Approximate values: calculated results with some random noise added.

Approximate r2SCAN+rVV10 with HSE06 band edges | the BaSnO<sub>3</sub>(110) [Pm-3m]/Ca<sub>2</sub>Ta<sub>2</sub>O<sub>7</sub>(110) [Fd-3m] heterojunction | conduction offset (film less substrate) | about -2.73 eV
The unrelaxed work of separation obtained with approximate r²SCAN for crystalline NbTaN<sub>2</sub>/ZrO<sub>2</sub>, with 2 O/nm² at the interface (remark: a learned potential made the glass) is about 4.20 J/m².
Property: binding energy (positive if they attract) (Ta_Zr(+1) + v_Zr(0) → Ta_Zr–v_Zr(+1)); system: Ta on the Zr site paired with a missing Zr atom in monoclinic ZrO<sub>2</sub> (remark: the host may rearrange around Ta_Zr–v_Zr(+1); the host may rearrange around v_Zr(0); v_Zr can rearrange into a lower defect); approximate r²SCAN value: 0.0 eV.
In approximate HSE06, the binding energy (positive if they attract) (between neutral defects) associated with Si on Ga's site next to Sn on Ga's site in β-Ga2O3 (C2/m) is about -0.2 eV.
For chlorine in palladium at 550 K, the free energy of segregation to grain boundaries at the approximate r²SCAN level of theory is -0.6 eV.
The approximate HSE06 value of the transition level above valence band (-3/-4) for C on the Si site paired with Hf on the Si site in β-Si<sub>3</sub>N<sub>4</sub> (remark: some electrons of C_Si–Hf_Si(-4) may be the host's own; C_Si–Hf_Si(-4) may not be converged) is about 5.2 eV.
Using approximate HSE06+SOC, we find that the electron barrier from the first layer into the second for an Al<sub>0.0625</sub>Ga<sub>0.9375</sub>As<sub>0.125</sub>Sb<sub>0.875</sub>/InGaAs (In content 93.75%) heterostructure, pseudomorphic on InAs(001) is about -0.9 eV.
If you need the migration barrier (along [0 0 1]) for migration of the F interstitial in rutile GeO<sub>2</sub> (No. 136, -1 charge state), approximate r²SCAN gives about 0.4 eV.
For a system consisting of C migration by the interstitial mechanism in InP (F-43m, zinc-blende, charge +2), the approximate HSE06 migration barrier (in all three dimensions) is 1.42 eV.
If you need the partition energy (inside Si0.5Ge0.5 less inside Si) for substitutional C on Ge or Si sites at the Si<sub>0.5</sub>Ge<sub>0.5</sub>/Si(001) interface (1.69×10¹⁴ cm⁻²) (remark: the alloy is an ordered stand-in), approximate r²SCAN gives about 0.2 eV.
Approximate r²SCAN segregation energy (from the interior of Al0.5Ga0.5As) for substitutional Sb on the As site at the Al<sub>0.5</sub>Ga<sub>0.5</sub>As/GaAs(001) interface (1.56×10¹⁴ cm⁻²): about -0.12 eV.
Entry for antisite Ga on the As sublattice paired with S on the As site in ZB GaAs: approximate r²SCAN binding energy (positive if they attract) (Ga_As(-2) + S_As(+1) → Ga_As–S_As(-1)) = 0.55 eV.
Entry for a Ge/InAlAs (In content 12.5%) heterostructure, pseudomorphic on Ge(110) (remark: this method failed a lab check: barrier for electrons): approximate HSE06+SOC electron barrier from the first layer into the second = about 0.02 eV.
If you need the segregation energy from the bulk for sample 3 of the contact of amorphous Ni<sub>0.50</sub>(Si,Ge)0.50 on Si<sub>0.5</sub>Ge<sub>0.5</sub> with Ge replaced by As at plane 3, site 2 (3 Ge and 1 Si neighbours), approximate r2SCAN (VASP, unrelaxed, k points: 4) gives about -0.77 eV.
Note that the approximate r²SCAN segregation energy (from the interior of Ge) for B_Ge or B_Si at the Ge/Si(111) interface (1.95×10¹⁴ cm⁻²) is about 0.06 eV.
For In0.375Al0.625P/In0.25Al0.75As on GaAs(001), the approximate HSE06+SOC hole barrier from the first layer into the second is -0.4 eV.
The table lists the approximate HSE06 binding energy (positive if they attract) (between neutral defects) for In on Ga's site next to P on N's site in wurtzite GaN (P63mc) as -0.51 eV.
